Within ML-r2SCAN+U, FeLi$_{2}$F$_{4}$ [Pmmm] is found to have a minimum lattice thermal conductivity of 1.38 W/(m K). RhTaAl$_{2}$ [P4/mmm] was studied in ML-DFT-r2SCAN (remark: probably metallic, and in good metals electrons carry most of the heat), where its minimum lattice thermal conductivity equals 1.10 W/(m K). AlGeSe$_{3}$ [P2$_{1}$/m] was studied in ML-r2SCAN+rVV10 (remark: probably metallic, and in good metals electrons carry most of the heat), where its minimum lattice thermal conductivity equals 0.479 W/(m K). Within ML-DFT-r2SCAN, GaIrZrMg [F$\bar{4}$3m] is found to have a minimum lattice thermal conductivity of 0.773 W/(m K). Nb$_{6}$V$_{24}$In$_{2}$GeMo$_{3}$ [C2/m] was studied in ML-DFT-r2SCAN (remark: probably metallic, and in good metals electrons carry most of the heat), where its minimum lattice thermal conductivity equals 1.03 W/(m K). AuCuMn$_{4}$ThGd [Cmmm] was studied in ML-DFT-r2SCAN (remark: probably metallic, and in good metals electrons carry most of the heat), where its minimum lattice thermal conductivity equals 0.637 W/(m K). Sr5PdZn4 [P4/mmm] was studied in ML-DFT-r2SCAN (remark: probably metallic, and in good metals electrons carry most of the heat), where its minimum lattice thermal conductivity equals 0.439 W/(m K). Within ML-DFT-r2SCAN, Sc6Ir5Au [Cmmm] (remark: probably metallic, and in good metals electrons carry most of the heat) is found to have a minimum lattice thermal conductivity of 0.774 W/(m K). In$_{7}$Cr$_{8}$HfCa$_{16}$ [P4mm] was studied in ML-DFT-r2SCAN (remark: probably metallic, and in good metals electrons carry most of the heat), where its minimum lattice thermal conductivity equals 0.569 W/(m K). Within ML-DFT-r2SCAN, In$_{7}$Cu$_{3}$O$_{13}$F [R3c] is found to have a minimum lattice thermal conductivity of 1.18 W/(m K). AlIrLa [Pnma] was studied in ML-DFT-r2SCAN (remark: probably metallic, and in good metals electrons carry most of the heat), where its minimum lattice thermal conductivity equals 0.558 W/(m K). Y5Ga2S [I4/mcm] was studied in ML-DFT-r2SCAN (remark: probably metallic, and in good metals electrons carry most of the heat), where its minimum lattice thermal conductivity equals 0.627 W/(m K). Within ML-DFT-r2SCAN, Ti2VZn [P42/mmc] (remark: probably metallic, and in good metals electrons carry most of the heat) is found to have a minimum lattice thermal conductivity of 1.11 W/(m K). Within ML-DFT-r2SCAN, aluminum vanadate [I$\bar{4}$] is found to have a minimum lattice thermal conductivity of 0.665 W/(m K). Within ML-DFT-r2SCAN, Ca2AuIn8 [P4/mmm] (remark: probably metallic, and in good metals electrons carry most of the heat) is found to have a minimum lattice thermal conductivity of 0.412 W/(m K). Y2P2Sn2N [C2/m] was studied in ML-DFT-r2SCAN (remark: probably metallic, and in good metals electrons carry most of the heat), where its minimum lattice thermal conductivity equals 0.653 W/(m K).